Machine-learning estimates, not calculations

Compound & Method & Remark & W$_{sep}$ [J m-2] \\
\hline
fcc Au(111) covered by cubic HoTl(111) & ML-estimated r²SCAN+rVV10 & - & 2.48 \\
ferroelectric orthorhombic ZrO$_2$(100) covered by tetragonal MoO$_2$(001) & ML-estimated r²SCAN+rVV10 & this method failed a lab check: work of separation & 3.11 \\
Pm-3m AuZn(100) on Fm-3m ZrC(100) & ML-estimated r²SCAN+rVV10 & - & 2.51 \\
P-3m1 SrMg2Bi2(0001) on I4mm BaSrTi2O6(110) [perovskite (100)] & ML-estimated r²SCAN+rVV10 & - & 1.39 \\